These calculated values have been blurred a little, so none is exact

crystal & case & method & remark & result \\
\hline
monoclinic HfO2 & Y in place of one Hf atom beside a F atom occupying an O site & approximate HSE06 & the host may rearrange around Y_Hf(+1) & Fermi-level-dependent binding energy at the host's own trapped hole's level 0.16 eV \\
4H-SiC & extra, interstitial carbon atom beside a C_i interstitial & approximate HSE06 & - & binding energy (positive if they attract) (C_i(+1) + C_i(+1) → C_i–C_i(+2)) 3.69 eV \\
Hf0.5Zr0.5O2 in hafnia's polar orthorhombic form, with Hf and Zr in alternate (001) planes & Al_Zr-V_O complex & approximate HSE06 & - & binding energy in the neutral charge state 3.63 eV \\